Output of a DFT surrogate for real and hypothetical materials.

ML-PBE0 predicts that Fe on Si's site in SiO2 (space group P3221) (remark: further charges may be stable) has a transition level above valence band (0/-1) of 2.69 eV.

ML-r2SCAN meta-GGA gives the (221) face of Ir₃Rh (space group Pm3̄m) a surface energy of 2.78 J/m2.